## CaLaGaIn (F-43m)
ML-r2SCAN meta-GGA results
predicted band gap: 0.00 eV

## CaPtSiO5 (P1)
ML-r2SCAN meta-GGA results
remark: without LO-TO splitting
maximum zone-center phonon frequency (no LO-TO splitting): 944 1/cm

## Mg5Ag4Zn2 (P-1), neutral Zn vacancy, Zn-rich
ML-r2SCAN meta-GGA results
formation energy E<sub>f</sub>: 0.48 eV

## Mg<sub>2</sub>AgAlPo<sub>4</sub> (I-42m)
ML-r2SCAN+rVV10 results
direction-averaged phonon thermal conductivity of the isotopically pure crystal at room temperature from the Boltzmann transport equation with r2SCAN: 1.48 W/(m·K)